Surrogate-model predictions

With surrogate HSE06, we obtain for a Ca atom occupying a B lattice site adjacent to a Ca atom occupying a B lattice site (CaB–CaB) in zinc blende BAs a binding energy E_b (Fermi energy at mid-gap, positive if bound) of -0.04 eV.

With surrogate HSE06, we obtain for interstitial Be adjacent to a Sr atom occupying a C lattice site (Be_i–Sr_C) in 4H-SiC (P63mc) a binding energy E_b (Fermi energy at the conduction band edge, positive if bound) of 1.26 eV.

With surrogate HSE06, we obtain for Mg on In's site next to Sr on In's site in zinc-blende InP (F-43m) a binding energy E_b (neutral defects, positive if bound) of 0.56 eV.

Calculations on interstitial H adjacent to an As atom occupying a Sn lattice site (H_i–As_Sn) in romarchite (SnO) with ML-predicted HSE06 yield a binding energy E_b ((As_Sn-H_i)[0] formed from As_Sn[-1] + H_i[+1], positive if bound) of 0.94 eV.

With estimated HSE06, we obtain for a complex of Mn substituting for Al and Br substituting for As in B3 AlAs a binding energy E_b ((Br_As-Mn_Al)[0] formed from Br_As[+1] + Mn_Al[-1], positive if bound) of 1.06 eV.

Calculations on a Mn atom occupying a Hf lattice site adjacent to a La atom occupying a Hf lattice site (MnHf–LaHf) in monoclinic HfO2 with surrogate HSE06 yield a binding energy E_b ((La_Hf-Mn_Hf)[+1] formed from La_Hf[0] + Mn_Hf[+1], positive if bound) of 0.74 eV.

Calculations on a Ga vacancy adjacent to a Mo atom occupying a Ga lattice site (VGa–MoGa) in CuAu-I ordered In0.5Ga0.5As (alloy with ordered site occupancy) with ML-HSE06 yield a binding energy E_b (Fermi energy at the valence band edge, positive if bound) of 0.41 eV.

Calculations on a Re atom occupying a Zn lattice site adjacent to a Li atom occupying a Zn lattice site (ReZn–LiZn) in ZnO with ML-predicted HSE06 yield a binding energy E_b ((Li_Zn-Re_Zn)[+1] formed from Li_Zn[-1] + Re_Zn[+2], positive if bound) of 1.04 eV.